amorphous Ga0.9Al0.1O1.5 on SiGe3 / ML-r2SCAN with hybrid band edges (remark: a learned potential made the glass; this method failed a lab check) / conduction band offset (CBO, Ga₀.₉Al₀.₁O₁.₅ minus SiGe₃) 0.1 eV
Y₆SeO₁₂(0001) surface [R3̄, #148] / ML-r2SCAN+rVV10 / IP 6.3 eV
Cs₂Y₂UTe₆ [C2/m, #12] / ML-r2SCAN+rVV10 / bulk elastic modulus 23 GPa
AgPtPS2 [Cmc21], at 300 K / ML-r2SCAN / phonon thermal conductivity of the isotopically pure crystal 2.1 W/m-K
F-43m CdS(100) on Fd-3m Si(100), fit 3 / ML-r2SCAN+rVV10 with HSE06 band edges / VBO (CdS − Si) -1.2 eV
glassy S₇₅Sb₁₂Se₁₃ / an ML model of a learned potential / mass density 2.9 g/cm^3
LiCuAl₂O₄ [P2₁, #4] / ML-r2SCAN+U and HSE06 / ε(0) 7
amorphous Tb0.6Si0.4O1.7 on 4H-SiC / ML-r2SCAN with hybrid band edges (remark: a learned potential made the glass; this method failed a lab check; 4f levels left out) / conduction band offset (CBO, Tb₀.₆Si₀.₄O₁.₇ minus 4H-SiC) 1.3 eV
a-(Ta2O5)0.438(TiO2)0.462(La2O3)0.1 / ML-r2SCAN+rVV10 (remark: a learned potential made the glass) / elastic modulus 95 GPa
FeNiPIr₄Pd₅ [P2, #3] / ML-r2SCAN / plasma frequency 3.2 eV
MgSiO3 [C2/c], (001) surface, from the bulk band edges / ML-r2SCAN / IP 7.5 eV
iridium(III) selenide [Pbcn, #60], selenium interstitial / ML-HSE06 (remark: further charges may be stable) / (+1/0) charge transition level above the VBM 0.5 eV
CuSi₂TeP₄ [I4̄2m, #121] / ML-HSE06+D3 (remark: without LO-TO splitting) / top zone-centre optical mode 511 1/cm
glassy Bi₀.₅₃Si₀.₃₄Al₀.₁₃O₁.₆₇ / ML-r2SCAN+rVV10 (remark: a learned potential made the glass) / elastic modulus 59 GPa
Co₂Sb₁₂Te₃As₂ [Pnnm, #58] / ML-r2SCAN / shear modulus 32 GPa
Ga₃AlO₆(101) surface [Pnma, #62] / ML-r2SCAN+rVV10 / surface formation energy 1.7 J/m^2
cobalt metaborate(001) surface [P1, #1] / ML-r2SCAN / IP 5.9 eV
Ca2Ir2In [Immm], (001) surface / ML-r2SCAN / electron work function 2.0 eV
NiRu₅Al₆(100) surface [Immm, #71] / ML-r2SCAN / electron work function 4.8 eV
NiI₂O₈ in bilayer form / ML-r2SCAN+rVV10 (remark: this method failed a lab check) / work of adhesion 0.50 J/m^2
CuPd(110) on Hf-ended SrHfO3(101) (orthorhombic perovskite structure) / ML-r2SCAN+rVV10 (remark: this method failed a lab check) / interfacial work of separation 1.5 J/m^2
NiCo(001) surface [Pmma, #51] / ML-r2SCAN / electron work function 4.8 eV
Cs₂MgH₄(103) surface [I4/mmm, #139] / ML-r2SCAN / IP 4.0 eV
Li₂Mg₂(SO₄)₃ [Pbcn, #60], nitrogen on the oxygen site / ML-r2SCAN with HSE06 band edges (remark: further charges may be stable) / (+1/0) charge transition level above the VBM 1.0 eV
RuAl on AlGaAs2(110) / ML-r2SCAN / areal energy density of the interface 1.0 J/m^2
Mn₃NiCo₄Sb₂(112̄3) surface [R3̄m, #166] / ML-r2SCAN / surface formation energy 1.8 J/m^2
largely disordered Ta3Sr on amorphous SiO2 / ML-r2SCAN (remark: a learned potential made the glass; this method failed a lab check) / effective metal work function 3.0 eV
Cs₂Li₂ZnCdGe₂P₈ [C2/m, #12] / ML-r2SCAN and r2SCAN+rVV10 / high-frequency relative permittivity 7.5
Fe (110) bonded to wurtzite-structured AlN (112̄0) / ML-r2SCAN+rVV10 with HSE06 band edges / n-type barrier height 2.8 eV
BaC2 [C2/c] / ML-r2SCAN / ε(0) 9
a-Ta₀.₆Al₀.₄O₁.₈N₀.₂/Si gate stack / ML-r2SCAN with hybrid band edges (remark: a learned potential made the glass; this method failed a lab check) / conduction band offset (CBO, Ta₀.₆Al₀.₄O₁.₈N₀.₂ minus Si) 0.7 eV
In₀.₈₇₅Ga₀.₁₂₅As/Hg₀.₂₅Zn₀.₃₇₅Mg₀.₃₇₅S₀.₀₆₂₅Se₀.₉₃₇₅ heterostructure grown on GaSb(001) / ML-HSE06+SOC (remark: this method failed a lab check) / CBO (Hg₀.₂₅Zn₀.₃₇₅Mg₀.₃₇₅S₀.₀₆₂₅Se₀.₉₃₇₅ − In₀.₈₇₅Ga₀.₁₂₅As) 0.5 eV